Machine-learning estimates for possibly hypothetical materials (not simulated directly).

We ran ML-r²SCAN on a (10-1) slab of monoclinic Hf4ScN6 (C2/m, no. 12) and found that its E_vac − EF is 2.43 eV.

When the (111) surface of MoMn2C (C2/c) is calculated with ML-r²SCAN, the E_vac − EF is 4.06 eV.